# Learned estimates of DFT results for materials that may not exist (not calculations)

Calculations on HgEuBi in P4/nmm with ML-r²SCAN+rVV10 yield an estimated band gap of 0.00 eV.
With ML-DFT-r2SCAN, we obtain for BiIn₂Mg₃ in No. 123 an estimated band gap of 0.00 eV.
With ML-DFT-r2SCAN, we obtain for Na2MoO3(SO3) in P21 an estimated band gap of 2.67 eV.
Calculations on Mn₂Zr in No. 8 with ML-DFT-r2SCAN yield an estimated band gap of 0.00 eV.
Calculations on Al₃Si₄Sb₃ in No. 44 with ML-r²SCAN+rVV10 yield an estimated band gap of 0.50 eV.
Calculations on Ni₂MgBa₃F₁₂ in No. 12 with ML-r²SCAN+U yield an estimated band gap of 5.27 eV.
With ML-DFT-r2SCAN, we obtain for Mn2Rh5P in Pbam an estimated band gap of 0.00 eV.
Calculations on Fe₂GaP₂ in No. 154 with ML-DFT-r2SCAN yield an estimated band gap of 0.00 eV.
With ML-r²SCAN+rVV10, we obtain for NbNa₂Se₃ in No. 66 an estimated band gap of 0.14 eV.
Calculations on H11C11SBrO9 in Pna21 with ML-r²SCAN+rVV10 yield an estimated band gap of 3.04 eV.
Calculations on Ga₂CsSbO₆ in No. 62 with ML-DFT-r2SCAN yield an estimated band gap of 3.24 eV.
Calculations on Au₃Bi₃Nb₄Ca₃Se₁₅ in No. 62 with ML-DFT-r2SCAN yield an estimated band gap of 0.59 eV.
Calculations on TiGeOF₆ in No. 1 with ML-r²SCAN+rVV10 yield an estimated band gap of 4.16 eV.
Calculations on Li2YScTe4 in P2/m with ML-r²SCAN+rVV10 yield an estimated band gap of 0.88 eV.
With ML-DFT-r2SCAN, we obtain for CoCr₃Ti in No. 11 an estimated band gap of 0.00 eV.
With ML-DFT-r2SCAN, we obtain for Zn₈Pt₂Ir in No. 71 an estimated band gap of 0.00 eV.